Surrogate-model predictions (not simulated directly)

| crystal | space group | method | ΔHf [eV/atom] |
|---|---|---|---|
| Pd3Ni4In | C2/m | ML-r²SCAN | -0.1 |
| Be2Ni3MoO7 | Pc | ML-r2SCAN+U | -1.9 |
| K2Zr2TiTlS12 | P1 | ML-r2SCAN+rVV10 | -1.2 |
| LiZr2N3 | Cmcm | ML-HSE06 | -1.4 |
| Ca5Ag3Sn2PtAu2 | P4/mmm | ML-r²SCAN | -0.6 |
| SrMg2Fe4Cu2P6Os2 | R-3m | ML-r²SCAN | -0.5 |
| bismuth tungstate (Bi2WO6) | C2/m | ML-HSE06+D3 | -1.7 |
| LaCu2InO5 | P-1 | ML-r²SCAN | -1.8 |
| LaMg2Ag4 | I4/mmm | ML-r²SCAN | -0.3 |
| LiCuGaAlS4 | I-4 | ML-HSE06 | -1.1 |
| TlPbPuBr6 | P-31c | ML-r2SCAN+U | -1.4 |
| BaCuYS3 | Cmcm | ML-r²SCAN | -2.0 |
| Ba2LaAl3 | Immm | ML-r²SCAN | -0.3 |
| Ba2V7FeWO18 | P2_12_12_1 | ML-r2SCAN+U | -2.6 |
| RuZnSn4 | I4/mcm | ML-r²SCAN | -0.1 |
| Ga3Ag2Au5S3O2 | P-6 | ML-r2SCAN+rVV10 | -0.5 |